Estimated by a model fitted to DFT

ML-predicted r²SCAN+rVV10 gives Ti2AlC (0001) (P6_3/mmc) on Ti5Se4 (110) (I4/m) a work per unit area to separate the interface into two free surfaces of 2.57 J/m².